These calculated values have been blurred a little, so none is exact

Within approximate HSE06, Zr on Hf's site next to a vacancy of Hf in polar orthorhombic HfO2 (remark: the host may rearrange around Zr_Hf–v_Hf(-1); Zr_Hf–v_Hf can rearrange into a lower defect) is found to have a ε(-1/-2) − E_V of 1.9 eV.